Estimated by a model fitted to DFT

Calculations on CuAu (101)/rock salt-type HfC (001) with ML-r2SCAN+rVV10 (remark: this method has passed no lab check, and failed one on pairs that react) yield a work of separation of 2.13 J/m².